Within ML-r²SCAN, a-SiO2/HoO_x/a-HfO2 (remark: a learned potential made the glass; this method failed a lab check; the HfO2 is largely crystalline) is found to have a threshold shift of -0.340 V.